Estimates for ideal, clean interfaces

{"formula": "Fm-3m K2Se (110)/P-4m2 Si3Ge (112) [diamond structure (110)] stack", "xc": "estimated r2SCAN+rVV10", "work of separation per unit area [J m⁻²]": 0.9}
{"formula": "P6_3/mcm Hf5Al3N (10-10)/I4/mmm Y2BiO2 (001) stack", "xc": "estimated r2SCAN+rVV10", "work of separation per unit area [J m⁻²]": 2.2}
{"formula": "Pm-3m RuAl(111) on Pm-3m YB6(111)", "xc": "estimated r2SCAN+rVV10", "work of separation per unit area [J m⁻²]": 3.6}
{"formula": "Sr(001) on B-ended TaB2(0001) (aluminium diboride structure)", "xc": "estimated r2SCAN+rVV10", "remark": "this method has passed no lab check, and failed one on pairs that react", "interface separation energy [J m⁻²]": 2.4}